{"formula": "Cu2(PF6)F2", "sg": "P-3m1", "xc": "ML-r2SCAN meta-GGA", "resistivity–mean free path product along the best axis [×10⁻¹⁶ Ω m²]": 30.9}
{"formula": "Ni2Fe12AlGe3B", "sg": "P-42m", "xc": "ML-r2SCAN meta-GGA", "λ at the reflectance dip [nm]": 469}